Estimated by a model fitted to DFT

| formula | theory | remark | work of separation [J/m²] |
|---|---|---|---|
| P2/c InNbO4(11-1) on R-3m SrZrN2(10-14) | estimated r2SCAN+rVV10 | - | 1.94 |
| MoSi2(101)/Y5Si3(10-10) | estimated r2SCAN+rVV10 | - | 3.44 |
| WO3(001)/MgGeN2(010) | estimated r2SCAN+rVV10 | - | 0.94 |
| BaBiO3(111)/ScNiBi(110) | estimated r2SCAN+rVV10 | - | 3.01 |
| Zr5Al3C(10-10)/Zr3Te(110) | estimated r2SCAN+rVV10 | - | 3.49 |
| Bi2Ru2O7(100)/ZrS(001) | estimated r2SCAN+rVV10 | - | 1.66 |
| cubic TaN(100)/TiRu(100) | estimated r2SCAN+rVV10 | - | 4.95 |
| VIr3(111)/B6As(0001) | estimated r2SCAN+rVV10 | this method failed a lab check: work of separation | 4.3 |
| Pt2Ge3(100)/LaOCl(001) | estimated r2SCAN+rVV10 | this method failed a lab check: work of separation | 0.39 |
| cubic ZnS(100)/BaSe3(001) | estimated r2SCAN+rVV10 | - | 1.16 |
| TiAl3(001)/ZnAl2Se4(100) | estimated r2SCAN+rVV10 | this method failed a lab check: work of separation | 1.34 |
| W5Si3(110)/FeRh(110) | estimated r2SCAN+rVV10 | - | 4.28 |
| TaS3(10-1)/SrIn2O4(101) | estimated r2SCAN+rVV10 | this method failed a lab check: work of separation | 0.42 |
| Ac(100)/Pt(111) | estimated r2SCAN+rVV10 | - | 4.08 |
| TaO2(100)/TiGe2(001) | estimated r2SCAN+rVV10 | - | 1.67 |
| P63/mmc Cr2AlC(0001) on I-4 Ni3P(101) | estimated r2SCAN+rVV10 | - | 4.64 |
| NaLuS2(10-14)/YScO3(100) | estimated r2SCAN+rVV10 | - | 1.13 |
| P-3m1 PdTe2(0001) on Fm-3m Tl2PtCl6(111) | estimated r2SCAN+rVV10 | this method failed a lab check: work of separation | 0.36 |
| Sr2Sn(001)/LaVO4(010) | estimated r2SCAN+rVV10 | - | 0.9 |
| rhombohedral MoS2(0001)/CaMg2Bi2(0001) | estimated r2SCAN+rVV10 | - | 0.43 |
| Cu3Au(100)/CaTiO3(010) | estimated r2SCAN+rVV10 | this method failed a lab check: work of separation | 1.71 |
| Mo3B2(201)/Cs(110) | estimated r2SCAN+rVV10 | - | 1.01 |
| YMg(100)/MnIr(101) | estimated r2SCAN+rVV10 | - | 3.1 |
| Cmcm ScGe(001) on Cmcm CsCuO(110) | estimated r2SCAN+rVV10 | this method failed a lab check: work of separation | 0.48 |
| FeAl6(001)/Ti3Se4(10-10) | estimated r2SCAN+rVV10 | - | 1.53 |
| NbP(103)/HfSi(210) | estimated r2SCAN+rVV10 | - | 2.55 |
| CaS(100)/In4Se3(010) | estimated r2SCAN+rVV10 | - | 0.34 |
| BaSnF6(11-20)/rhombohedral Ga2O3(0001) | estimated r2SCAN+rVV10 | - | 0.51 |
| Cu3Sn(001)/Nb2Se(001) | estimated r2SCAN+rVV10 | - | 1.15 |